formula; symmetry; system; theory; remark; result
LiMg3AlTeSe4; R-3m; -; ML-hybrid DFT (HSE06); -; estimated Eg 1.5 eV
amorphous Ge₁₃Sb₁₀Te₂₅Se₅₂ (at.%); -; -; ML-r²SCAN with HSE06's shift; "a learned potential made the glass; this method failed a lab check"; estimated Tauc gap 1.1 eV
AuGaF₆; R3̄, no. 148; -; ML-DFT (r2SCAN); without LO-TO splitting; ω_max(Γ) 592 cm-1
VPt on amorphous ZrO2; -; -; ML-DFT (r2SCAN); "a learned potential made the glass; this method failed a lab check"; effective work function (EWF) 4.3 eV
Ag (001) deposited on spinel-type ZnAl₂O₄ (001); -; -; ML-r²SCAN+rVV10 with HSE06 band edges; -; Schottky barrier to the conduction band 2.3 eV
Cu (001) deposited on scheelite-type BaWO₄ (101); -; -; ML-r²SCAN+rVV10 with HSE06 band edges; -; Schottky barrier to the conduction band 2.4 eV
Sr₉Se₃I₂O₂₄; C2/c, no. 15; -; ML-r²SCANh; -; static εr 14
GeS₂; P4₂/nmc, no. 137; As-on-Ge substitution (As_Ge); ML-DD-RSH-CAM; further charges may be stable; (0/-) thermodynamic transition level above the valence band edge 1.8 eV
Er₂O₂Po(0001) surface; P3̄m1, no. 164; from the bulk band edges; ML-DFT (r2SCAN); 4f levels left out; valence band maximum below the vacuum level 3.9 eV
crystalline Ir3Zn on amorphous HfO2 with 7 O/nm² between them; -; -; ML-DFT (r2SCAN); "a learned potential made the glass; this method failed a lab check"; effective work function (EWF) 5.7 eV
body-centered cubic W; -; Si in dilute solid solution; ML-DFT (r2SCAN); -; heat of solution ΔH_sol from the pure element 0.5 eV
GaAlTe₂; Ibam, no. 72; -; ML-DD-RSH-CAM with spin-orbit coupling; -; estimated Eg 1.1 eV
Nb₂LuN₃(101̄4) surface; P6₃/mmc, no. 194; -; ML-RPBE; -; RPBE Ead(OH) -2.0 eV
Sr2MgLa2Zr3O12; P1; (1-12) surface; ML-DFT (r2SCAN); -; surface formation energy 1.3 J m-2
Li3Zn2PN4; P21/m; -; ML-DD-RSH-CAM; -; estimated Eg 4.4 eV
SnSb₈Pt₂Rh; P2/m, no. 10; -; ML-r²SCAN+rVV10; -; shear modulus μ 50 GPa
GaAs0.4375Sb0.5625/GaAs on InP(001); -; -; ML-HSE06 + spin-orbit coupling; this method failed a lab check; conduction band offset of GaAs with respect to GaAs₀.₄₃₇₅Sb₀.₅₆₂₅ -0.3 eV
amorphous Si₀.₄₂Y₀.₃₃Al₀.₂₅O₀.₉₄₆N₀.₅₀₉; -; -; ML-r²SCAN+rVV10; a learned potential made the glass; per-atom formation energy -2.6 eV per atom
Ta₂AlC/Ge (111) interface; -; -; ML-DFT (r2SCAN); -; areal energy density of the interface 0.6 J m-2
Cu (001) deposited on Nb-terminated 211 MAX-type Nb₂AlC (0001); -; -; ML-r²SCAN+rVV10; this method failed a lab check; interfacial work of separation 4.3 J m-2
Ce3S4; I-43d; neutral Ce vacancy, Ce-rich; ML-DFT (r2SCAN); -; formation energy E_f 2.6 eV
CaLaCu5Pd; Cmcm; -; ML-DFT (r2SCAN); -; plasma frequency ωp 3.8 eV
Gd₄N₂Se₃; C2/m, no. 12; at 300 K; ML-DFT (r2SCAN); -; lattice contribution to thermal conductivity in the isotopically pure limit 5 W/mK
RbLiMoO₄; Cc, no. 9; Ni-on-Li substitution (Ni_Li), in the growth that favours it most; ML-r²SCAN with HSE06 band edges; further charges may be stable; formation energy with the Fermi level at midgap 0.5 eV
Ti₅W₂N₅; F222, no. 22; -; ML-r²SCAN, from the Fermi surface; -; mean free-carrier plasma frequency ωpl 3.6 eV
Ir₄Zn₁₁Ag; I4/mmm, no. 139; -; ML-DFT-PBEsol; -; enthalpy of formation -0.2 eV per atom
InMo₂O₆(201̄) surface; C2/m, no. 12; -; ML-DFT (r2SCAN); -; electron work function 5.1 eV
CuMo₂S₄O₃; R3, no. 146; -; ML-r²SCAN+U, with HSE06's ε∞; -; static εr 11
C₁₂H₈Cl₂Sb₂O₂Os; Pc, no. 7; -; ML-hybrid DFT (HSE06); -; estimated Eg 3.3 eV
Ta₈C₃Te₂; I4mm, no. 107; -; ML-r²SCAN+rVV10; -; compression modulus 134 GPa
SrHfO₃; R3̄c, no. 167; Hf self-interstitial (Hfᵢ); ML-DD-RSH-CAM; further charges may be stable; (+/0) thermodynamic transition level above the valence band edge 6.0 eV
Ba3SrZn2W2O12; R3m; K on Ba's site; ML-r²SCAN with HSE06 band edges; further charges may be stable; (0/-) thermodynamic transition level above the valence band edge 0.8 eV